{"compound": "melt-quenched amorphous silicon aluminum oxynitride (Al/(Si+Al) = 0.14, N/(N+O) = 0.23)", "method": "ML-DFT-r2SCAN", "remark": "a learned potential made the glass", "formation energy [eV/atom]": -2.42}
{"compound": "Sc2Si2O7", "space_group": "No. 11", "system": "(20-1)-oriented surface", "method": "ML-r2SCAN+rVV10", "surface energy per unit area [J/m^2]": 1.26}
{"compound": "La4Zn3Ag", "space_group": "R-3m", "method": "ML-DFT-r2SCAN", "Drude plasma energy ħΩ_p [eV]": 3.62}
{"compound": "BaAuZn", "space_group": "Immm", "method": "ML-DFT-r2SCAN", "average linear thermal expansion coefficient at 300 K [×10⁻⁶ K⁻¹]": 18.2}